# Properties predicted by machine learning for real and hypothetical materials (not simulated directly)

With ML-r2SCAN+rVV10 with HSE06 band edges, we obtain for Xe(110) (Fm-3m) grown on ZrSe2(0001) (P-3m1) a conduction band offset ΔEc (positive if lower in ZrSe2) of 3.97 eV.
Calculations on SrMnO3(100) (Pm-3m) grown on CaSe(100) (Fm-3m), coincidence cell 2 with ML-r2SCAN+rVV10 with HSE06 band edges yield a conduction band offset ΔEc (positive if lower in CaSe) of -2.42 eV.
Calculations on AlTaO4(010) (Pbcn) grown on SnTe(100) (Fm-3m) with ML-r2SCAN+rVV10 with HSE06 band edges yield a conduction band offset ΔEc (positive if lower in SnTe) of 0.93 eV.
Calculations on Fd-3m ZnGa2O4(100) on Fddd Ag2SO4(011) with ML-r2SCAN+rVV10 with HSE06 band edges yield a conduction band offset ΔEc (positive if lower in Ag2SO4) of 0.07 eV.
With ML-r2SCAN+rVV10 with HSE06 band edges, we obtain for MgCl2(0001) (P-3m1) grown on Si(110) (Fd-3m), coincidence cell 4 a conduction band offset ΔEc (positive if lower in Si) of 2.19 eV.
Calculations on BaSe(100) (Fm-3m) grown on Ge(110) (Fd-3m) with ML-r2SCAN+rVV10 with HSE06 band edges yield a conduction band offset ΔEc (positive if lower in Ge) of 0.09 eV.
With ML-r2SCAN+rVV10 with HSE06 band edges, we obtain for CrN(100) (Fm-3m) grown on BiGaO3(001) (Pcca) a conduction band offset ΔEc (positive if lower in BiGaO3) of 0.18 eV.
With ML-r2SCAN+rVV10 with HSE06 band edges, we obtain for Ge(110) (Fd-3m) grown on Ta3N5(110) (Cmcm) a conduction band offset ΔEc (positive if lower in Ta3N5) of 0.42 eV.
Calculations on AgInS2(110) (I-42d) grown on WSe2(0001) (P6_3/mmc) with ML-r2SCAN+rVV10 with HSE06 band edges yield a conduction band offset ΔEc (positive if lower in WSe2) of -0.89 eV.
With ML-r2SCAN+rVV10 with HSE06 band edges, we obtain for Pnma LaRhO3(100) on R-3m KLuS2(0001) a conduction band offset ΔEc (positive if lower in KLuS2) of -2.04 eV.
With ML-r2SCAN+rVV10 with HSE06 band edges, we obtain for BaWO4(001) (I4_1/a) grown on AgGaS2(110) (I-42d), coincidence cell 2 a conduction band offset ΔEc (positive if lower in AgGaS2) of 1.29 eV.
With ML-r2SCAN+rVV10 with HSE06 band edges, we obtain for Ga2O3(0001) (R-3c) grown on ZrO2(110) (Pca2_1) a conduction band offset ΔEc (positive if lower in ZrO2) of -1.09 eV.
With ML-r2SCAN+rVV10 with HSE06 band edges, we obtain for PbSe(111) (Fm-3m) grown on PbTiO3(100) (P4mm) a conduction band offset ΔEc (positive if lower in PbTiO3) of -0.55 eV.
Calculations on Bi2TeO6(010) (Cmce) grown on SiO2(001) (I-42d) with ML-r2SCAN+rVV10 with HSE06 band edges yield a conduction band offset ΔEc (positive if lower in SiO2) of -3.54 eV.
With ML-r2SCAN+rVV10 with HSE06 band edges, we obtain for Ga2AsP(001) (P-4m2) [zincblende (100)] grown on As2Te3(0001) (R-3m) a conduction band offset ΔEc (positive if lower in As2Te3) of 1.68 eV.
Calculations on LiI(100) (Fm-3m) grown on PbI2(0001) (P6_3mc) [4H polytype] with ML-r2SCAN+rVV10 with HSE06 band edges yield a conduction band offset ΔEc (positive if lower in PbI2) of 3.18 eV.